{"formula": "amorphous Ti51In21Ge22Zr6 oxide", "xc": "ML-r2SCAN+rVV10", "remark": "a learned potential made the glass", "formation energy [eV/atom]": -2.71}
{"formula": "Hf4GaN8", "sg": "Cm, #8", "case": "(100)-oriented surface", "xc": "ML-DFT (r2SCAN)", "ionization energy [eV]": 4.81}
{"formula": "I4/mmm TaNi2(110) on Pm-3m SrMg(100)", "xc": "ML-r2SCAN+rVV10", "remark": "this method failed a lab check", "work of separation [J/m²]": 2.49}
{"formula": "Ba2AgAuBi2", "sg": "P-6m2, #187", "case": "(10-11)-oriented surface", "xc": "ML-r2SCAN+rVV10", "work function [eV]": 3.01}
{"formula": "Np25Te48", "sg": "P2/m, #10", "case": "(001)-oriented surface", "xc": "ML-RPBE", "adsorption energy of O by RPBE [eV]": -0.13}
{"formula": "Y in Mo at 400 K", "xc": "ML-DFT (r2SCAN)", "free energy of segregation to grain boundaries [eV]": -1.46}
{"formula": "amorphous Sb32In19Ge6S43", "xc": "ML-r2SCAN+rVV10", "remark": "a learned potential made the glass", "density [g/cm³]": 4.92}
{"formula": "TaPt2/CdZnTe2(001)", "xc": "ML-r2SCAN with HSE06 band edges", "remark": "this method failed a lab check", "electron barrier [eV]": 0.83}
{"formula": "Mg5Al4Se3S8", "sg": "R3m, #160", "xc": "ML-r2SCAN+rVV10", "mean lattice thermal conductivity with one isotope of each element at 300 K by the Boltzmann equation in r2SCAN [W/(m K)]": 9.0}
{"formula": "Lu2SbTe", "sg": "R3m, #160", "xc": "ML-r2SCAN+rVV10", "energy of formation [eV/atom]": -1.27}
{"formula": "β-Al0.75Ga1.25O3/β-Al1.25In0.25Ga0.5O3 on β-Al0.5Ga1.5O3(010)", "xc": "an ML model of a dielectric-dependent hybrid+SOC", "remark": "this method failed a lab check", "electron barrier from the first layer into the second [eV]": -0.07}
{"formula": "CdTe", "sg": "F-43m, #216", "case": "As_{Te} center", "xc": "ML-DD-RSH-CAM", "remark": "further charges may be stable", "transition level above valence band (0/-1) [eV]": 0.40}